Estimates from a network trained on simulations for materials that may not exist (not simulated directly).

With ML-LDA, we obtain for the (31-3) surface of Sn3Rh7WN5 (C2/m) a surface energy of 1.32 J/m².

With ML-r²SCAN, we obtain for the (021) Pd₅Al₂ surface (Cccm) a surface energy of 1.66 J/m².

Calculations on the (0001) surface of CuSc2O4 (P63) with ML-r²SCAN yield a surface energy of 1.11 J/m².

With ML-PBEsol, we obtain for the (001) surface of TiPtGa (Cmcm) a surface energy of 1.78 J/m².